Calculated results with some random noise added

Compound; Space group; System; Theory; Remark; Result
2H-AlN; -; substitutional C on the N site paired with Hf substituting for Al at nearest-neighbour distance; approximate HSE06; -; pair binding energy (C_N(-1) + Hf_Al(+1) → C_N–Hf_Al(0)) 1.01 eV
Y2O3; Ia-3; +2 state of the interstitial S atom, bixbyite; approximate r2SCAN; -; activation energy for migration (in all three dimensions) 1.15 eV
zinc-blende GaAs; -; first-neighbour pair formed by substitutional Sn on the Ga site and the As vacancy; approximate HSE06; "Sn_Ga–v_As(-1) can rearrange into a lower defect; Sn_Ga–v_As can rearrange into a lower defect; v_As can rearrange into a lower defect"; binding energy (positive if they attract) (Fermi level at the conduction band's bottom) 1.3 eV
polar orthorhombic HfO2; -; substitutional Ta on the Hf sublattice; approximate HSE06; some electrons of Ta_Hf(-3) may be the host's own; transition level above valence band (-1/-3) 5.46 eV